Within ML-r2SCAN+rVV10, KCdSnBr5 (C2/c) is found to have a density of 3.91 g/cm³.
Within ML-r2SCAN, ScMgCuAu (#10) is found to have a density of 7.83 g/cm³.
TiBe2Zn2Te2O12 (#74) was studied in ML-HSE06, where its density equals 5.29 g/cm³.
BaMgV12Sn5O42 (#137) was studied in ML-r2SCAN+rVV10, where its density equals 3.78 g/cm³.
Ta4Mn3Ni (Im-3m) was studied in ML-r2SCAN, where its density equals 13.9 g/cm³.
Within ML-r2SCAN, Cu2Al (#200) is found to have a density of 6.84 g/cm³.
Cu4Fe2O5 (#5) was studied in ML-r2SCAN+U, where its density equals 4.84 g/cm³.
KRbBa2U2Ru2Br16 (#1) was studied in ML-r2SCAN+U+rVV10, where its density equals 4.93 g/cm³.
Within ML-r2SCAN+rVV10, Sr3Nb2O7 (#63) is found to have a density of 5.57 g/cm³.
Within ML-r2SCAN, Ni3ZnGe2 (P6/mmm) is found to have a density of 7.83 g/cm³.
Within ML-r2SCAN, Ag5Zn8 (#217) is found to have a density of 8.94 g/cm³.
Within ML-r2SCAN, Ca4La3InSnPd (#65) is found to have a density of 4.80 g/cm³.